Formula	Space group	Theory	Elastic constant (C33) [GPa]
orthorhombic Sr3In16Cu3Ag6Au3	Cmme	ML-r2SCAN	94
triclinic CuC10N4F4S4Cl2	P-1	ML-r2SCAN+rVV10	32
NaMgMoF6	P-31c	ML-r2SCAN+U	47
tetragonal CsRb2OsO4	I-4m2	ML-r2SCAN	47